Machine-learning estimates for known or invented materials:

compound & theory & remark & estimated Tauc-plot optical bandgap [eV] \\
\hline
amorphous La59Mo31B10 oxynitride with 52% N & ML-r2SCAN with HSE06's shift & a learned potential made the glass; this method failed a lab check & 3.11 \\
amorphous B59Si34Al7 oxynitride with 6% N & ML-r2SCAN with HSE06's shift & a learned potential made the glass; this method failed a lab check & 6.66 \\